Neural-network predictions (not simulated directly)

At the ML-r2SCAN+rVV10 with HSE06 band edges level, scandium niobate (11-1) (P2/c)/molybdenum disulfide (0001) (R3m) shows a valence band offset of ScNbO4 with respect to MoS2 of -2.48 eV.

According to ML-r2SCAN meta-GGA, B11C12N9 (space group P-6m2) (remark: without LO-TO splitting) has a highest optical phonon frequency at Γ of 1500 cm^-1.

At the ML-r2SCAN+rVV10 level, C2/c Li3TaO4(001) on F-43m AlP(110) (remark: this method failed a lab check) shows an ideal work of separation of 0.89 J/m^2.

At the ML-r2SCAN meta-GGA level, amorphous Mn72Ta15Pd13 (remark: a learned potential made the glass) shows a ΔEf of 0.12 eV/atom.

At the ML-r2SCAN meta-GGA level, c-BN(110) with a TiZn2 overlayer shows a γ_int of 2.85 J/m^2.

According to ML-r2SCAN meta-GGA, Hf5 N4 Tl2 (space group Imm2) has a bare plasma frequency ωpl of 3.50 eV.

At the ML-r2SCAN meta-GGA level, Ce1 Cu1 Ge1 (0001) (space group P63/mmc) shows a workfunction of 2.12 eV.

According to ML-r2SCAN+rVV10, Au3 La1 Se9 V4 (space group Cm) has a bare plasma frequency ωpl of 0.62 eV.

According to ML-HSE06 hybrid DFT, the (100) surface of SrGe(PO4)2 (space group C2/c) (from the bulk band edges) has a valence band maximum below the vacuum level of 5.66 eV.

At the ML-DD-RSH-CAM level, La4 O23 Ti7 U1 (space group C2/c) shows a predicted energy band gap of 4.81 eV.

At the ML-r2SCAN+rVV10 with HSE06 band edges level, a native sulfur interstitial in ordered Hg0.25Cd0.75S (space group P-43m) (remark: further charges may be stable) shows an ε(+/0) − Ev of 0.62 eV.

At the ML-HSE06 hybrid DFT level, Co on Ca's site in CaS (space group P63/mmc) (remark: further charges may be stable) shows an ε(0/-) − Ev of 2.36 eV.